At the ML-r2SCAN level, Sc<sub>2</sub>AgPd (space group P2<sub>1</sub>/m) shows a spectral reflectance R(λ) at 550 nm of 47.1 %.
At the ML-r2SCAN level, ZrAgZn (space group P6<sub>3</sub>/mmc) shows a spectral reflectance R(λ) at 550 nm of 66.6 %.